Learned estimates of DFT results (not simulated directly):

With ML-r2SCAN, we obtain for Re2Ta3InSe8 (No. 166) a lead of parallel spins over the best other order of -1 meV per magnetic atom.
With ML-r2SCAN, we obtain for NiGa2B2 (No. 55) a lead of parallel spins over the best other order of -3 meV per magnetic atom.